ML estimates for possibly hypothetical materials (not first-principles results):

ML-r²SCAN run on Os in Pm-3n, vanadium dissolved at low concentration finished: solution energy relative to the elemental solute = -0.87 eV
ML-r²SCAN run on Au in Fm-3m, dilute S solute finished: solution energy relative to the elemental solute = 1.44 eV
ML-r²SCAN run on Al, iron dissolved at low concentration finished: solution energy relative to the elemental solute = -0.44 eV
ML-r²SCAN run on Sn in Fd-3m, germanium dissolved at low concentration finished: solution energy relative to the elemental solute = 0.32 eV